Neural-network predictions for materials that may not exist.

Formula	Functional	Barrier height Φ<sub>Bn</sub> [eV]
Cu<sub>3</sub>Au(111) coating on LaGaO<sub>3</sub>(120)	ML-r2SCAN+rVV10 with HSE06 band edges	2.57